A fitted model's guesses for materials that may not exist (not calculations).

When vanadium molybdenum nitride (V3MoN4) [#187] is calculated with ML-DFT-r2SCAN, the phonon-limited resistivity at 300 K is 10.6 μΩ cm.
We ran ML-DFT-PBEsol on YPtO2 [R-3m] and found that its phonon-limited resistivity at 300 K is 13.7 μΩ cm.
We ran ML-DFT-r2SCAN on SmGaB4 [Cmmm] and found that its phonon-limited resistivity at 300 K is 14.6 μΩ cm.
We ran ML-DFT-r2SCAN on Ge3C3Sb2 [#156] and found that its phonon-limited resistivity at 300 K is 18.1 μΩ cm.
When YZr2C3 [P-3m1] is calculated with ML-DFT-r2SCAN, the phonon-limited resistivity at 300 K is 17.9 μΩ cm.
We ran ML-DFT-r2SCAN on La3Y2Sc6Ag9 [C2/m] and found that its phonon-limited resistivity at 300 K is 102 μΩ cm.
We ran ML-DFT-r2SCAN on Hf5Fe4Pd [P4/mmm] and found that its phonon-limited resistivity at 300 K is 19.8 μΩ cm.
When Ti2Pd3Pt3 intermetallic [#194] is calculated with ML-DFT-PBEsol, the phonon-limited resistivity at 300 K is 27.0 μΩ cm.
When InGa4Co10SiP4 [#12] is calculated with ML-DFT-r2SCAN, the phonon-limited resistivity at 300 K is 32.3 μΩ cm.
We ran ML-PBEsol + SOC on CaLaPt4 intermetallic [#24] and found that its phonon-limited resistivity at 300 K is 44.1 μΩ cm.
We ran ML-DFT-r2SCAN on Ni2IrGa [F-43m] and found that its phonon-limited resistivity at 300 K is 17.9 μΩ cm.
When Tm2Co7B3 [P6/mmm] is calculated with ML-DFT-r2SCAN, the phonon-limited resistivity at 300 K is 50 μΩ cm.
When TiCuGe [P4/nmm] is calculated with ML-DFT-r2SCAN, the phonon-limited resistivity at 300 K is 23.7 μΩ cm.
We ran ML-DFT-r2SCAN on Ti6Rh3C2N [#123] and found that its phonon-limited resistivity at 300 K is 42.5 μΩ cm.
When PrMnGe [Pnma] is calculated with ML-DFT-r2SCAN, the phonon-limited resistivity at 300 K is 161 μΩ cm.
We ran ML-DFT-PBEsol on yttrium hafnium boride (YHf44B90) [#65] and found that its phonon-limited resistivity at 300 K is 9.8 μΩ cm.
We ran ML-DFT-r2SCAN on SrTi2B6 [P6/mmm] and found that its phonon-limited resistivity at 300 K is 14.2 μΩ cm.
We ran ML-DFT-PBEsol on LaNiPt4 [P6/mmm] and found that its phonon-limited resistivity at 300 K is 32.3 μΩ cm.
We ran ML-DFT-PBEsol on MgBeBC [#6] and found that its phonon-limited resistivity at 300 K is 14.4 μΩ cm.
We ran ML-DFT-PBEsol on Gd2Ni3Pd3 intermetallic [#35] and found that its phonon-limited resistivity at 300 K is 24.9 μΩ cm.
When Dy2BaSi2 [P4/mbm] is calculated with ML-DFT-r2SCAN, the phonon-limited resistivity at 300 K is 78 μΩ cm.
We ran ML-DFT-r2SCAN on hafnium zirconium niobium silicide (Hf4Zr2Nb3Si3) [#65] and found that its phonon-limited resistivity at 300 K is 55 μΩ cm.
When Ba5Ag2In [I4/mcm] is calculated with ML-DFT-r2SCAN, the phonon-limited resistivity at 300 K is 162 μΩ cm.
When magnesium gallium boride (Mg2GaB2) [#187] is calculated with ML-DFT-PBEsol, the phonon-limited resistivity at 300 K is 8.7 μΩ cm.
When DyNi2Al2 intermetallic [#139] is calculated with ML-DFT-r2SCAN, the phonon-limited resistivity at 300 K is 16.0 μΩ cm.
When Zr14ScPd3C3N6 [#47] is calculated with ML-DFT-r2SCAN, the phonon-limited resistivity at 300 K is 77 μΩ cm.
When Ba10In28Ag11Sn4 intermetallic [#127] is calculated with ML-DFT-r2SCAN, the phonon-limited resistivity at 300 K is 83 μΩ cm.
We ran ML-DFT-r2SCAN on strontium beryllium silicide (SrBeSi) [#194] and found that its phonon-limited resistivity at 300 K is 63 μΩ cm.
When yttrium silver silicide (YAgSi) [#62] is calculated with ML-DFT-PBEsol, the phonon-limited resistivity at 300 K is 65 μΩ cm.
We ran ML-DFT-r2SCAN on barium gallium germanide (BaGa2Ge2) [#139] and found that its phonon-limited resistivity at 300 K is 30.1 μΩ cm.
When Y5Rh2Te [I4/mcm] is calculated with ML-DFT-r2SCAN, the phonon-limited resistivity at 300 K is 153 μΩ cm.
We ran ML-DFT-r2SCAN on Ca2Pd2La intermetallic [#15] and found that its phonon-limited resistivity at 300 K is 54 μΩ cm.